* Rh<sub>3</sub>Si/a-HfO<sub>2</sub> interface, interfacial oxygen 4.5 nm⁻²: ML-DFT (r2SCAN) (remark: a learned potential made the glass) work per unit area to separate the interface without relaxation 2.62 J m-2
* AuCu/a-Al<sub>2</sub>O<sub>3</sub> interface, interfacial oxygen 7 nm⁻²: ML-DFT (r2SCAN) (remark: a learned potential made the glass) work per unit area to separate the interface without relaxation 2.38 J m-2
* crystalline ScTiN<sub>2</sub>/a-Al<sub>2</sub>O<sub>3</sub> interface: ML-DFT (r2SCAN) (remark: a learned potential made the glass) work per unit area to separate the interface without relaxation 1.33 J m-2
* crystalline Mo3NbC4 on amorphous ZrO2 with 7 O/nm² between them: ML-DFT (r2SCAN) (remark: a learned potential made the glass) work per unit area to separate the interface without relaxation 2.81 J m-2
* ReCa on amorphous SiO2: ML-DFT (r2SCAN) (remark: a learned potential made the glass) work per unit area to separate the interface without relaxation 2.49 J m-2
* Co<sub>3</sub>Ca/a-Al<sub>2</sub>O<sub>3</sub> interface: ML-DFT (r2SCAN) (remark: a learned potential made the glass) work per unit area to separate the interface without relaxation 2.06 J m-2
* crystalline W<sub>3</sub>Zr/a-HfO<sub>2</sub> interface: ML-DFT (r2SCAN) (remark: a learned potential made the glass) work per unit area to separate the interface without relaxation 3.49 J m-2
* crystalline HfLu on amorphous Al2O3 with 7 O/nm² between them: ML-DFT (r2SCAN) (remark: a learned potential made the glass) work per unit area to separate the interface without relaxation 3.13 J m-2
* Hf<sub>3</sub>Si/a-Al<sub>2</sub>O<sub>3</sub> interface, interfacial oxygen 4.5 nm⁻²: ML-DFT (r2SCAN) (remark: a learned potential made the glass) work per unit area to separate the interface without relaxation 2.92 J m-2
* crystalline TiSc/a-HfSiO<sub>4</sub> interface: ML-DFT (r2SCAN) (remark: a learned potential made the glass) work per unit area to separate the interface without relaxation 3.83 J m-2
* crystalline Hf<sub>3</sub>Zr/a-Al<sub>2</sub>O<sub>3</sub> interface, interfacial oxygen 4.5 nm⁻²: ML-DFT (r2SCAN) (remark: a learned potential made the glass) work per unit area to separate the interface without relaxation 2.82 J m-2
* FeRh on amorphous SiO2: ML-DFT (r2SCAN) (remark: a learned potential made the glass) work per unit area to separate the interface without relaxation 0.92 J m-2
* HfSb/a-Al<sub>2</sub>O<sub>3</sub> interface: ML-DFT (r2SCAN) (remark: a learned potential made the glass) work per unit area to separate the interface without relaxation 0.97 J m-2
* Cd<sub>3</sub>Rh/a-HfO<sub>2</sub> interface, interfacial oxygen 4.5 nm⁻²: ML-DFT (r2SCAN) (remark: a learned potential made the glass) work per unit area to separate the interface without relaxation 2.79 J m-2
* crystalline MoAu/a-ZrO<sub>2</sub> interface: ML-DFT (r2SCAN) (remark: a learned potential made the glass) work per unit area to separate the interface without relaxation 1.93 J m-2
* crystalline Hf<sub>3</sub>Ti/a-ZrO<sub>2</sub> interface, interfacial oxygen 2 nm⁻²: ML-DFT (r2SCAN) (remark: a learned potential made the glass) work per unit area to separate the interface without relaxation 4.48 J m-2
* Cu<sub>3</sub>Be/a-ZrO<sub>2</sub> interface: ML-DFT (r2SCAN) (remark: a learned potential made the glass) work per unit area to separate the interface without relaxation 1.90 J m-2
* crystalline PdRu/a-HfO<sub>2</sub> interface: ML-DFT (r2SCAN) (remark: a learned potential made the glass) work per unit area to separate the interface without relaxation 1.39 J m-2
* Ti<sub>3</sub>Ir/a-ZrO<sub>2</sub> interface, interfacial oxygen 2 nm⁻²: ML-DFT (r2SCAN) (remark: a learned potential made the glass) work per unit area to separate the interface without relaxation 4.40 J m-2
* crystalline Ti3Ta on amorphous Al2O3 with 2 O/nm² between them: ML-DFT (r2SCAN) (remark: a learned potential made the glass) work per unit area to separate the interface without relaxation 3.61 J m-2
* largely disordered TcNb/a-ZrO<sub>2</sub> interface: ML-DFT (r2SCAN) (remark: a learned potential made the glass) work per unit area to separate the interface without relaxation 3.40 J m-2
* VW/a-Al<sub>2</sub>O<sub>3</sub> interface, interfacial oxygen 4.5 nm⁻²: ML-DFT (r2SCAN) (remark: a learned potential made the glass) work per unit area to separate the interface without relaxation 2.31 J m-2
* crystalline TaYN2 on amorphous Al2O3: ML-DFT (r2SCAN) (remark: a learned potential made the glass) work per unit area to separate the interface without relaxation 1.73 J m-2
* crystalline WZrN<sub>2</sub>/a-HfO<sub>2</sub> interface, interfacial oxygen 4.5 nm⁻²: ML-DFT (r2SCAN) (remark: a learned potential made the glass) work per unit area to separate the interface without relaxation 4.59 J m-2